Approximate values from a learned model for real and hypothetical materials.

ML-r2SCAN+rVV10 shifted to the HSE06 gap gives C6H11N3O6 [P-1] a refractive index at 589 nm of 1.68.
ML-r2SCAN+rVV10 shifted to the HSE06 gap gives ScI3 [R-3] a refractive index at 589 nm of 2.40.
ML-r2SCAN shifted to the HSE06 gap gives K2AgIrF6 [Fm-3m] a refractive index at 589 nm of 1.63.
ML-r2SCAN+rVV10 shifted to the HSE06 gap gives Sr6N3I2Cl [P-3m1] a refractive index at 589 nm of 2.29.